Estimated by a model fitted to DFT

Task: estimate the ML-predicted hybrid DFT (HSE06) result for Na_Ga-Y_Ga in alpha-GaN.
Answer: binding energy (Na_Ga^- + Y_Ga^0 -> (Na_Ga-Y_Ga)^-, positive means attraction) 0.07 eV

Q: What does surrogate DFT (r2SCAN) give for diffusion of interstitial Ti in rhombohedral YOF (+4 charge state)?
A: The migration barrier is 2.19 eV.

Q: What does ML-estimated hybrid DFT (HSE06) give for In_Mg-V_O in MgO (Fm-3m) (remark: shallow levels aren't counted)?
A: The E(3+/2+) - E_VBM is 1.79 eV.

Task: estimate the ML-hybrid DFT (HSE06) result for Fe on Al's site next to Se on O's site in alpha-Al2O3 (R-3c).
Answer: binding energy (Fe_Al^+ + Se_O^2+ -> (Fe_Al-Se_O)^3+, positive means attraction) 0.51 eV